Estimated by a model fitted to DFT

Calculations on Fm-3m Ir(110) on Fd-3m HfMo2(110) with ML-r2SCAN+rVV10 yield a work of separation of 6.88 J/m².
With ML-r2SCAN+rVV10, we obtain for Fm-3m Th(110) on Cmcm NiB(110) a work of separation of 3.64 J/m².
Calculations on Pm3̄m NbO (100) with a Fm3̄m LaSb (100) overlayer with ML-r2SCAN+rVV10 yield a work of separation of 1.71 J/m².
With ML-r2SCAN+rVV10, we obtain for R3̄m CuAlO₂ (011̄2) with an Imma NiFe₂O₄ (100) [spinel (110)] overlayer a work of separation of 1.37 J/m².
Calculations on Ti (0001)/LaInO₃ (001) (orthorhombic perovskite structure) with ML-r2SCAN+rVV10 (remark: this method failed a lab check: a work of adhesion's change between two substrates) yield a work of separation of 4.17 J/m².
With ML-r2SCAN+rVV10, we obtain for Cmcm YGe₃ (010) with a P4₂/nmc Nb₄O₅ (100) overlayer a work of separation of 2.54 J/m².
Calculations on P6₃/mmc Sr (0001) with a Fm3̄m Pt (100) overlayer with ML-r2SCAN+rVV10 yield a work of separation of 3.45 J/m².
Calculations on I4̄ Cu₂ZnSnSe₄ (100) with a Pm3̄m MgPd (100) overlayer with ML-r2SCAN+rVV10 (remark: this method failed a lab check: work of separation) yield a work of separation of 1.7 J/m².
Calculations on Cmcm Nb₂B₃ (111) with a Fm3̄m TaN (100) overlayer with ML-r2SCAN+rVV10 yield a work of separation of 3.36 J/m².
Calculations on I4̄2d CuInSe₂ (101) with an I4/mcm CoSn₂ (101) overlayer with ML-r2SCAN+rVV10 (remark: this method failed a lab check: work of separation) yield a work of separation of 0.79 J/m².
With ML-r2SCAN+rVV10, we obtain for Pt (001)/CeO₂ (111) (fluorite structure) (remark: this method failed a lab check: a work of adhesion's change between two substrates) a work of separation of 1.54 J/m².
With ML-r2SCAN+rVV10, we obtain for Ce (001)/NbO (110) (niobium monoxide structure) (remark: this method has passed no lab check, and failed one on pairs that react) a work of separation of 3.38 J/m².
Calculations on I4/mmm NbPd3(112) on P4/mmm CoPt(100) with ML-r2SCAN+rVV10 yield a work of separation of 4 J/m².
Calculations on P63/mmc Cr2AlC(0001) on Pa-3 PdAs2(100) with ML-r2SCAN+rVV10 yield a work of separation of 3.45 J/m².
With ML-r2SCAN+rVV10, we obtain for P63/mmc Nb4AlC3(0001) on P6/mmm FeSn(10-10) a work of separation of 3.39 J/m².
With ML-r2SCAN+rVV10, we obtain for I4/mcm W₅Si₃ (100) with a Fm3̄m LaSe (100) overlayer a work of separation of 2 J/m².